Estimates for ideal, clean interfaces

compound & functional & ideal work of separation (W_sep) [J/m^2] \\
\hline
BaNbO3(110) on TbTe(100) & surrogate r²SCAN+rVV10 & 1 \\